Estimates, from a fitted model

For each compound: ML-estimated index n; ML-estimated melting temperature [kelvins]; ML-estimated thermal conductivity [W/m·K]
Rb2RuCl6 = 1.9, 742, 0.82
MgCrTeO6 = 2.1, 1514, 6.4
RbMgI3 = 1.9, 740, 0.52
NaFeI4 (P2_12_12_1) = 2.1, 627, 0.74
Nb0.8Ta0.2BO4 = 2.3, 1702, 11.2
Rb2AuAgBr6 = 1.1, 731, 0.50
K3TiSiNO7 = 1.7, 1080, 1.29
Li3Nb3BI3Cl18 = 2.0, 513, 0.76
BaNaF3 = 1.5, 1278, 2.69
LiLaP2H6S7O3 (Aea2) = 1.9, 648, 1.12
Hg0.89Cd0.11Te = 3.1, 907, 0.90
Mg0.063Zr0.063Al0.6992Ga0.1748N = 2.2, 2241, 8.2
P4H8N2O11 = 1.5, 562, 1.40
LiCo3Si2O8F2 = 1.9, 1400, 3.63
Sr3Er2Br2O5 = 1.9, 1966, 1.94
Zn0.95Cu0.05TiO3 = 2.3, 1660, 3.62
LaScSi2O7 = 1.8, 1952, 3.34
Ca8VC3I6N12 = 2.1, 1226, 2.15
CrH2PbO2F3 = 1.8, 913, 1.20
Ge1.01Te0.85S0.15 = 5.2, 837, 1.08
SrSnTe3 (P6_3/mmc) = 3.3, 995, 0.483
K2BBrF8 = 1.4, 467, 0.76
Ca4Sn3O10 = 1.9, 2232, 3.61
Li6Sr6Sb6Zn7O7 = 3.1, 1369, 1.84
ZnMgAsF = 2.8, 1374, 2.84
Rb3LaF6 = 1.4, 1217, 1.19
O0.41S0.59 = 1.8, 292, 3.12
Tb3FeSe3S3 = 2.8, 1638, 1.34
Ga0.03In0.97P = 3.1, 1269, 26.3
KAgSnF6 = 1.4, 828, 1.07
Na2Mg2Cr3S12 = 2.5, 957, 1.69
Cs3YbBr6 = 1.6, 993, 0.64